Estimated by a model fitted to DFT

compound	functional	remark	work of separation W_sep [J/m^2]
Cmcm Pd3S(001) on F-43m ZrCoBi(110)	ML-r2SCAN+rVV10	this method failed a lab check: work of separation	2.4
P4/mmm FePt(100) on Pm-3m VTc(111)	ML-r2SCAN+rVV10	-	5.2
CuAu(101) on top of Sn-ended 211 MAX-structured Zr2SnC(0001)	ML-r2SCAN+rVV10	this method has passed no lab check, and failed one on pairs that react	2.2
cubic ThN(100)/zinc-blende BeTe(100) interface	ML-r2SCAN+rVV10	this method failed a lab check: work of separation	1.7
antiperovskite Ti3InN(100)/trigonal Te(10-10) interface	ML-r2SCAN+rVV10	this method failed a lab check: work of separation	2.8
hexagonal NbSe2(0001)/monoclinic Ir4Si5(001) interface	ML-r2SCAN+rVV10	-	1.8
hexagonal Sm(0001)/hexagonal Al5C3N(0001) interface	ML-r2SCAN+rVV10	this method failed a lab check: work of separation	1.7
orthorhombic Pd2B(110)/tetragonal KAgO(101) interface	ML-r2SCAN+rVV10	this method failed a lab check: work of separation	1.4
orthorhombic Ir2Si(001)/hexagonal Ta2GaC(0001) interface	ML-r2SCAN+rVV10	-	5.5
hexagonal LaZn5(11-21)/cubic SrS(100) interface	ML-r2SCAN+rVV10	this method failed a lab check: work of separation	0.7
cubic LaMg(110)/CsCl-type TbZn(110) interface	ML-r2SCAN+rVV10	-	1.9
tetragonal TiGa3(001)/orthorhombic BaSiN2(010) interface	ML-r2SCAN+rVV10	this method failed a lab check: work of separation	0.5
P63/mmc Ti2GaC(10-10) on P63mc GaN(10-10)	ML-r2SCAN+rVV10	this method failed a lab check: work of separation	1.6
Fddd TiSi2(010) on P63/mmc Zr(10-11)	ML-r2SCAN+rVV10	-	3.7
P63/mcm Zr5Si3(0001) on R-3m Ti5Al2C3(0001)	ML-r2SCAN+rVV10	-	4
hexagonal VP(10-10)/cubic ZnSe2(100) interface	ML-r2SCAN+rVV10	this method failed a lab check: work of separation	1.4
hexagonal Pm(0001)/rhombohedral B6As(0001) interface	ML-r2SCAN+rVV10	this method failed a lab check: work of separation	3.4
perovskite NdRhO3(100)/HfO2(010) (Pbca) interface	ML-r2SCAN+rVV10	-	2.3
hexagonal Ta5N6(0001)/trigonal CaMg2N2(0001) interface	ML-r2SCAN+rVV10	this method failed a lab check: work of separation	2.1
trigonal Hf2N2S(0001)/cubic Cs2PtCl6(111) interface	ML-r2SCAN+rVV10	-	0.4
orthorhombic Nb5B6(010)/cubic Pd3Sn(100) interface	ML-r2SCAN+rVV10	-	4.5
bcc Li(100)/C15 ScNi2(100) interface	ML-r2SCAN+rVV10	-	2.2
cubic TaC(100)/wurtzite CuI(11-20) interface	ML-r2SCAN+rVV10	this method failed a lab check: work of separation	0.9
γ′-Cu3Al(100)/cubic Ar(110) interface	ML-r2SCAN+rVV10	this method failed a lab check: work of separation	0.2